# Neural-network predictions

rhombohedral NiTiF6 (space group R-3)
functional: ML-HSE06
electronic permittivity: 2.5

rhombohedral Ag2HfO3 (space group R3c)
functional: ML-r2SCAN and r2SCAN+rVV10
electronic permittivity: 5.4

monoclinic BaTi2O5 (space group C2/m)
functional: ML-HSE06
electronic permittivity: 4.6

triclinic Rb2TiF6 (space group P-1)
functional: ML-r2SCAN
electronic permittivity: 2.2

trigonal SiGeTeO6 (space group P312)
functional: ML-r2SCAN+U and HSE06
electronic permittivity: 4.2

trigonal AcRuTlH6 (space group P3m1)
functional: ML-HSE06
electronic permittivity: 6.8

tetragonal Pr2Y4Hf3O15 (space group P-42m)
functional: ML-r2SCAN
electronic permittivity by r2SCAN: 4.3

monoclinic RbNaMoO4 (space group Cc)
functional: ML-r2SCAN
electronic permittivity: 2.5

monoclinic B4O5F2 (space group C2/m)
functional: ML-r2SCAN and r2SCAN+rVV10
electronic permittivity: 2.2

AlNbO3 (space group P321)
functional: ML-HSE06
electronic permittivity: 6.1

monoclinic K3Ba2NpO6 (space group C2/m)
functional: ML-r2SCAN and HSE06
electronic permittivity: 3.2

tetragonal CdInAlS4 (space group I-4)
functional: ML-r2SCAN
electronic permittivity by r2SCAN: 5.0

triclinic Na2Li2Br2O (space group P1)
functional: ML-r2SCAN
electronic permittivity: 2.7

orthorhombic (NH4)2H2P2O6 (space group Pccn)
functional: ML-HSE06
electronic permittivity: 2.4

orthorhombic SrLaInS4 (space group Pnma)
functional: ML-r2SCAN
electronic permittivity by r2SCAN: 5.3

orthorhombic MgAl6Fe3B2O16 (space group Pnma)
functional: ML-HSE06
electronic permittivity: 3.2

monoclinic Ba2FeWO6 (space group C2/m)
functional: ML-HSE06, on the structure from r2SCAN
electronic permittivity: 4.7

La2GeWO8 (space group I-4)
functional: ML-HSE06
electronic permittivity: 3.9

BaCa2Sn2Pb4S14 (space group P-1)
functional: ML-HSE06
electronic permittivity: 6.5

monoclinic CaAs4O10 (space group C2/m)
functional: ML-HSE06
electronic permittivity: 3.3

trigonal Zr(HPO3)2 (space group P-3)
functional: ML-r2SCAN
electronic permittivity by r2SCAN: 2.8

rhombohedral ZrGeO3 (space group R-3)
functional: ML-r2SCAN
electronic permittivity: 4.5

orthorhombic Tm2ZrO5 (space group Amm2)
functional: ML-r2SCAN
electronic permittivity: 3.8

AuInS2 (space group Pccm)
functional: ML-r2SCAN and r2SCAN+rVV10
electronic permittivity: 6.5